{"compound": "CaCo2Si2", "space_group": "I4/mmm", "method": "ML-r²SCAN", "room-temperature resistivity [micro-ohm cm]": 10.9}
{"compound": "As₄SiTe₃", "space_group": "Cmcm, No. 63", "method": "ML-r²SCAN", "room-temperature resistivity [micro-ohm cm]": 46}
{"compound": "ZrMn₂Fe₆Pd₆Pt₁₃", "space_group": "P1, No. 1", "method": "ML-PBEsol+SOC", "room-temperature resistivity [micro-ohm cm]": 26.8}
{"compound": "SrAlZn₃", "space_group": "I4̄m2, No. 119", "method": "ML-r²SCAN", "room-temperature resistivity [micro-ohm cm]": 14.0}
{"compound": "V₂CH", "space_group": "P3̄m1, No. 164", "method": "ML-r²SCAN", "room-temperature resistivity [micro-ohm cm]": 11.5}
{"compound": "Cu₅Nb", "space_group": "R32, No. 155", "method": "ML-PBEsol+SOC", "room-temperature resistivity [micro-ohm cm]": 21.0}
{"compound": "Ba₉Ge₃N₂", "space_group": "P3̄m1, No. 164", "method": "ML-r²SCAN", "room-temperature resistivity [micro-ohm cm]": 188}
{"compound": "DyIn18SiPt27", "space_group": "P-6", "method": "ML-r²SCAN", "room-temperature resistivity [micro-ohm cm]": 27.8}
{"compound": "Ta2AgB3", "space_group": "Cmcm", "method": "ML-r²SCAN", "room-temperature resistivity [micro-ohm cm]": 19.4}
{"compound": "MgCu₂In", "space_group": "Fm3̄m, No. 225", "method": "ML-r²SCAN", "room-temperature resistivity [micro-ohm cm]": 5.1}
{"compound": "Tb₂AlH₃", "space_group": "Cmcm, No. 63", "method": "ML-r²SCAN", "room-temperature resistivity [micro-ohm cm]": 36.1}
{"compound": "Y₃Sb", "space_group": "Pm3̄n, No. 223", "method": "ML-PBEsol+SOC", "room-temperature resistivity [micro-ohm cm]": 78}
{"compound": "Hg4Se", "space_group": "P-421c", "method": "ML-r²SCAN", "room-temperature resistivity [micro-ohm cm]": 100}
{"compound": "NbAlInFeRu₂", "space_group": "Pmma, No. 51", "method": "ML-r²SCAN", "room-temperature resistivity [micro-ohm cm]": 43.8}
{"compound": "NaV3S4", "space_group": "R3m", "method": "ML-r²SCAN", "room-temperature resistivity [micro-ohm cm]": 173}
{"compound": "GdPdHg", "space_group": "P6̄2m, No. 189", "method": "ML-PBEsol", "room-temperature resistivity [micro-ohm cm]": 51}
{"compound": "Nd₂SBr₂", "space_group": "R3̄m, No. 166", "method": "ML-PBEsol", "room-temperature resistivity [micro-ohm cm]": 68}
{"compound": "ZrTi12Ga3N9", "space_group": "P422", "method": "ML-r²SCAN", "room-temperature resistivity [micro-ohm cm]": 60}
{"compound": "HfCuGe", "space_group": "I4/mmm", "method": "ML-r²SCAN", "room-temperature resistivity [micro-ohm cm]": 11.6}
{"compound": "SrNiCu₄", "space_group": "Cmmm, No. 65", "method": "ML-r²SCAN", "room-temperature resistivity [micro-ohm cm]": 8.8}
{"compound": "CaCoB₄", "space_group": "Cmmm, No. 65", "method": "ML-PBEsol", "room-temperature resistivity [micro-ohm cm]": 25.9}
{"compound": "La₃Pu₂Se₁₀", "space_group": "P2₁2₁2₁, No. 19", "method": "ML-PBEsol+SOC", "room-temperature resistivity [micro-ohm cm]": 130}
{"compound": "Mg₂Pt", "space_group": "I4/mmm, No. 139", "method": "ML-r²SCAN", "room-temperature resistivity [micro-ohm cm]": 6.2}
{"compound": "SrLa₂TaNi₃Te₈", "space_group": "P2₁/m, No. 11", "method": "ML-PBEsol", "room-temperature resistivity [micro-ohm cm]": 137}